ML-r²SCAN gives CaIn3Sn (Cmcm, No. 63) a bulk modulus B0 of 42.5 GPa.
ML-r²SCAN predicts that La12Cr8BiAs6Pb3 (P31m) has a formation enthalpy of -0.83 eV atom⁻¹.